Estimated by a model fitted to DFT

surrogate r²SCAN+rVV10 gives a film of Pd(001) on La2O3(0001) (remark: this method failed a lab check: a work of adhesion's change between two substrates) an ideal work of separation (W_sep) of 1.3 J/m².

surrogate r²SCAN+rVV10 gives Ti6O(0001) on Xe(110) (remark: this method failed a lab check: work of separation) a separation work of 0.3 J/m².

surrogate r²SCAN+rVV10 gives I4/mcm Cr5B3(001) on Fd-3m MgCu2(100) a separation work of 3.8 J/m².

surrogate r²SCAN+rVV10 gives RuO2(100) on AgInTe2(110) (remark: this method failed a lab check: work of separation) a separation work of 0.9 J/m².